In0.5Al0.5As0.875P0.125/In0.0625Al0.625Ga0.3125As heterostructure (substrate: InP(001))
functional: ML-HSE06 + spin-orbit coupling
estimated band gap of In0.5Al0.5As0.875P0.125: 1.52 eV

Al0.1875Ga0.8125As0.4375P0.5625/In0.3125Ga0.6875As0.125P0.8125Sb0.0625 heterostructure (substrate: GaAs(001))
functional: ML-HSE06 + spin-orbit coupling
estimated band gap of Al0.1875Ga0.8125As0.4375P0.5625: 1.79 eV

ZnS0.1875Se0.25Te0.5625/CdTe0.25S0.75 heterostructure (substrate: Zn0.9375Mg0.0625Te(110))
functional: ML-HSE06 + spin-orbit coupling
estimated band gap of ZnS0.1875Se0.25Te0.5625: 1.27 eV

GaP/AlAs0.875P0.125 on GaP(110)
functional: ML-HSE06 + spin-orbit coupling
estimated band gap of GaP: 2.25 eV

In0.375Ga0.625As0.875Sb0.125/In0.4375Al0.5625As0.625P0.375 on InP(001)
functional: ML-HSE06 + spin-orbit coupling
estimated band gap of In0.375Ga0.625As0.875Sb0.125: 0.499 eV

GaSb0.1875As0.8125/In0.0625Ga0.9375As0.75P0.25 heterostructure (substrate: GaAs(001))
functional: ML-HSE06 + spin-orbit coupling
estimated band gap of GaAs0.8125Sb0.1875: 1.00 eV

CdSe/Al0.9375In0.0625As heterostructure (substrate: AlP0.3125Sb0.6875(110))
functional: ML-HSE06 + spin-orbit coupling
estimated band gap of CdSe: 1.31 eV

InAs/In0.3125Ga0.6875P0.125Sb0.875 heterostructure (substrate: InAs0.6875P0.3125(001))
functional: ML-HSE06 + spin-orbit coupling
estimated band gap of InAs: 0.315 eV

In0.5Al0.0625Ga0.4375As/In0.3125Al0.6875As0.875Sb0.125 heterostructure (substrate: InP(001))
functional: ML-HSE06 + spin-orbit coupling
estimated band gap of In0.5Al0.0625Ga0.4375As: 0.73 eV

AlSb0.875As0.125/In0.125Al0.25Ga0.625P heterostructure (substrate: GaAs0.1875P0.8125(001))
functional: ML-HSE06 + spin-orbit coupling
estimated band gap of AlAs0.125Sb0.875: 0.508 eV

Zn0.5625Cd0.4375S0.4375Se0.5625/Al0.5625In0.4375As heterostructure (substrate: InP(001))
functional: ML-HSE06 + spin-orbit coupling
estimated band gap of Zn0.5625Cd0.4375S0.4375Se0.5625: 1.93 eV

Ge0.375Si0.625/Al0.9375Ga0.0625As0.0625P0.9375 heterostructure (substrate: Ge(110))
functional: ML-HSE06 + spin-orbit coupling
estimated band gap of Si0.625Ge0.375: 0.89 eV

Ga0.4375Al0.5625As/Ga0.875Al0.125As heterostructure (substrate: GaAs(001))
functional: ML-HSE06 + spin-orbit coupling
estimated band gap of Al0.5625Ga0.4375As: 1.96 eV

In0.1875Ga0.8125As0.5625P0.4375/Al0.9375Ga0.0625As on InP(001)
functional: ML-HSE06 + spin-orbit coupling
estimated band gap of In0.1875Ga0.8125As0.5625P0.4375: 0.89 eV

In0.375Ga0.625As/Al0.5Ga0.5As0.375Sb0.625 on In0.423Ga0.577As(110)
functional: ML-HSE06 + spin-orbit coupling
estimated band gap of In0.375Ga0.625As: 0.70 eV

Ge0.875Si0.125/Ge0.1875Si0.8125 heterostructure (substrate: Si0.25Ge0.75(001))
functional: ML-HSE06 + spin-orbit coupling
estimated band gap of Si0.125Ge0.875: 0.85 eV

Ga0.75In0.25As/Al0.9375Ga0.0625As0.875P0.125 heterostructure (substrate: InP(001))
functional: ML-HSE06 + spin-orbit coupling
estimated band gap of In0.25Ga0.75As: 0.62 eV

Ge0.53125Si0.46875/Ge0.0625Si0.9375 heterostructure (substrate: Si0.25Ge0.75(001))
functional: ML-HSE06 + spin-orbit coupling
estimated band gap of Si0.46875Ge0.53125: 0.84 eV

ZnS/Mg0.5625Zn0.4375S heterostructure (substrate: GaAs(110))
functional: ML-HSE06 + spin-orbit coupling
estimated band gap of ZnS: 2.58 eV

Sn0.03125Ge0.96875/In0.375Al0.625As0.5P0.5 heterostructure (substrate: Ge(001))
functional: ML-HSE06 + spin-orbit coupling
estimated band gap of Ge0.96875Sn0.03125: 0.61 eV

AlP/In0.875Al0.125As heterostructure (substrate: GaAs(001))
functional: ML-HSE06 + spin-orbit coupling
estimated band gap of AlP: 1.88 eV

Al0.1875Ga0.8125As0.6875P0.3125/AlP0.4375As0.5625 heterostructure (substrate: AlAs0.75P0.25(001))
functional: ML-HSE06 + spin-orbit coupling
estimated band gap of Al0.1875Ga0.8125As0.6875P0.3125: 1.86 eV

GaAs0.75P0.25/In0.125Al0.25Ga0.625As on ZnSe(001)
functional: ML-HSE06 + spin-orbit coupling
estimated band gap of GaAs0.75P0.25: 1.50 eV

Ga0.4375In0.5625As/Al0.25In0.75As heterostructure (substrate: In0.25Al0.75As(001))
functional: ML-HSE06 + spin-orbit coupling
estimated band gap of In0.5625Ga0.4375As: 0.65 eV